Neural-network predictions for materials that may not exist

ML-r2SCAN+U and HSE06 predicts that La2Co(SO4)2(TeO3)2 (space group P-1) has an ionic permittivity of 6.1. ML-r2SCAN gives C5H6N6S4 (space group P-1, no. 2) an ionic permittivity of 1.63. ML-r2SCAN predicts that the scandium yttrium fluoride Sc2YF9 (space group P-3m1, no. 164) has an ionic permittivity of 5.3. ML-r2SCAN and HSE06 gives the yttrium lutetium oxide Y3LuO6 (space group Cmc21, no. 36) an ionic permittivity of 11.6. ML-r2SCAN gives Ba3Si6O9N4 (space group R3m, no. 160) an ionic permittivity of 6.2. ML-r2SCAN gives the lithium cadmium aluminum telluride LiCd2AlTe4 (space group Pmn21, no. 31) an ionic permittivity of 2.69. ML-r2SCAN gives NaClO4 (space group I41/a) an ionic permittivity of 3.99. ML-r2SCAN predicts that AtH (space group Fm-3m, no. 225) has an ionic permittivity of 4.8. ML-r2SCAN gives the barium aluminum tin oxide Ba7Al16SnO32 (space group P3, no. 143) an ionic permittivity of 8.3. ML-r2SCAN and r2SCAN+rVV10 predicts that RbBi3S5 (space group Pnma) has an ionic permittivity of 40.7. ML-r2SCAN gives the lithium scandium aluminum carbide Li3ScAl2C3 (space group Imm2, no. 44) an ionic permittivity of 14.3. ML-r2SCAN+U and HSE06 predicts that Sc4Si2O9 (space group P-3c1) has an ionic permittivity of 11.6. ML-r2SCAN and r2SCAN+rVV10 predicts that cesium tellurium bromide (space group Fm-3m, no. 225) has an ionic permittivity of 3.36. ML-r2SCAN+U and HSE06 predicts that AgCr(MoO4)2 (space group C2/m) has an ionic permittivity of 4.8. ML-r2SCAN and r2SCAN+rVV10 gives InAsS3 (space group Pnma, no. 62) an ionic permittivity of 13.5. ML-r2SCAN+U and HSE06 gives the niobium manganese oxide NbMnO4 (space group P21/c, no. 14) an ionic permittivity of 50.